# Learned estimates of DFT results for real and hypothetical materials

Q: What does ML-r2SCAN+rVV10 give for the (20-1) face of C16H36Ag2Br4O5 (space group C2) (from the bulk band edges)?
A: The IP is 5.24 eV.